Estimates from a network trained on simulations (not first-principles results)

| formula | space group | method | remark | result |
|---|---|---|---|---|
| In0.1875Al0.25Ga0.5625As/Hg0.3125Zn0.6875S0.5Se0.5 heterostructure (substrate: AlAs(001)) | - | ML-HSE06+SOC | this method failed a lab check | hole barrier from In0.1875Al0.25Ga0.5625As into Hg0.3125Zn0.6875S0.5Se0.5 0.74 eV |
| W alloyed with Nb (T = 900 K) | - | ML-r2SCAN meta-GGA | - | free energy of grain boundary segregation -0.29 eV |
| TaVFe4Si2 | P4/mmm | ML-r2SCAN meta-GGA | - | ΔHf -0.30 eV per atom |
| amorphous Ta0.93Y0.07Ox | - | ML-r²SCAN with HSE06's shift | a learned potential made the glass; this method failed a lab check | predicted band gap energy by the Tauc method 4.67 eV |